Crystal  Symmetry  System  Theory  Remark  Result
FeNb2O6 (iron(II) niobate)  P4_2/mnm  -  ML-r2SCAN+U  -  mean linear CTE at 300 K 6.5 10⁻⁶/K
ZnTe0.9375S0.0625/Ga0.25In0.75As (substrate: InAs0.75P0.25(110))  -  -  ML-HSE06 with spin–orbit coupling  this method failed a lab check  CBO (In0.75Ga0.25As − ZnS0.0625Te0.9375) -1.49 eV
BaO (barium oxide)  P6_3/mmc  (10-12) surface plane, from the bulk band edges  ML-r²SCAN  -  E_vac − E_VBM 3.14 eV
Y2NiSi  Amm2  -  ML-r2SCAN+rVV10  -  shear modulus 40.0 GPa
Ca3PF3  P-1  -  ML-r2SCAN+rVV10  without LO-TO splitting  top zone-centre optical mode 403 cm⁻¹
Ti2V2SiC3(10-12) surface  P6_3/mmc  -  ML-r²SCAN  -  work function Φ 3.83 eV
TlCu3Se2  C2/m  neutral Cu vacancy, Cu-rich  ML-r²SCAN  -  defect formation energy -0.27 eV
BaRh4Sb12  I-43m  (100) surface  ML-r²SCAN  -  surface formation energy 0.75 J m⁻²
Hf3O3N2  Cm  Nb on Hf's site, in the growth that favours it most  ML-r2SCAN with HSE06 band edges  further charges may be stable  formation energy (E_F = E_g/2) 1.40 eV
amorphous B70H22Si8 (density 1.477 g/cm³)  -  -  ML-r2SCAN+rVV10  a learned potential made the glass  elastic modulus 77 GPa
amorphous Mo65Hf35 oxide  -  -  ML-r2SCAN+rVV10  a learned potential made the glass  energy of formation ΔE_f -2.73 eV per atom
amorphous SiO2/HfO2 with a mixed-oxide dipole layer (50% Mo, 50% Th)  -  -  ML-r²SCAN  a learned potential made the glass; this method failed a lab check; the HfO2 is largely crystalline  V_t shift -0.275 V